compound; symmetry; functional; elastic constant (C33) [GPa]
Ba2Sr2ZnNiRh3; R-3m; ML-r2SCAN+rVV10; 42
HoTa2Ru3; P4/mmm, No. 123; ML-r2SCAN; 303
ScAu2AgGa2; Cm, No. 8; ML-r2SCAN; 144
NiNb2O6; Pnma; ML-r2SCAN; 247
LaZnAl5; P4/mmm, No. 123; ML-r2SCAN; 120
ScRuPdSn; Pmmm; ML-r2SCAN; 222
TiTeO3; P-3m1, No. 164; ML-r2SCAN; 64
BaGdLiTe3; Cmcm, No. 63; ML-r2SCAN+rVV10; 66
Sr3Sn2Fe2O5S2; I4/mmm; ML-r2SCAN; 92
BaCu2Li2; Pnma; ML-r2SCAN; 44
HfScZn11In11; I41/amd, No. 141; ML-r2SCAN; 104
Zr5PdRh4; P4/mmm, No. 123; ML-r2SCAN; 209